Output of a DFT surrogate for real and hypothetical materials (not simulated directly):

| Compound | Functional | Remark | Valence band step from In0.4375Al0.5625As0.5P0.5 to Hg0.125Zn0.8125Mg0.0625Se [eV] |
|---|---|---|---|
| Hg0.125Zn0.8125Mg0.0625Se/In0.4375Al0.5625As0.5P0.5 on InP(001) | ML-HSE06 + spin-orbit coupling | this method failed a lab check | -0.30 |